Estimates, from a fitted model

For each compound: ML-estimated enthalpy of formation [eV per atom]; ML-estimated atomic volume Ω [Å³]; ML-estimated Debye temperature Θ_D [K]; ML-estimated thermal conductivity [W/(cm K)]
La2Co7 (R-3m) is -0.10, 15.52, 240, 0.100
SmLuO3 is -3.85, 13.96, 396, 0.0230
Pr4Cs6O9 (P-1) is -2.62, 22.8, 211, 0.0105
I2Te is -0.09, 40.2, 113, 0.0085
BiSeCl is -0.67, 27.4, 149, 0.0098
Hf2Ge3 is -0.63, 17.92, 337, 0.085
Sn3Ga4 is -0.03, 24.0, 237, 0.098
Cd3N2 is 0.25, 15.48, 279, 0.065
Sn3Cl2 is -0.63, 28.8, 168, 0.0185
B0.7Sn0.3 is 0.07, 12.56, 518, 0.375
ScB3 (P63/mmc) is -0.72, 9.59, 994, 0.58
CoO3S is -1.35, 11.82, 430, 0.0296
FeZn2Zr6 is -0.24, 19.87, 285, 0.094
B4.222Ge0.4Ga0.6 (R-3m) is -0.02, 9.15, 800, 0.160
GeC is 0.12, 11.92, 741, 5.4
CrTm2O6 (C2/c) is -3.01, 12.22, 383, 0.0327
AlPI6 is -0.44, 41.9, 102, 0.0069
CsLi5Eu2GeSe7 is -1.49, 24.8, 214, 0.0108
FeO11V4 is -2.26, 13.39, 440, 0.0281
AgNdF4 is -3.25, 14.77, 285, 0.0132
MgS2 is -1.17, 18.75, 452, 0.0464
Nd0.5Eu0.5Zn is -0.34, 25.9, 201, 0.133
LaSeCl is -2.50, 25.9, 261, 0.0145
FeI is -0.27, 26.3, 147, 0.0217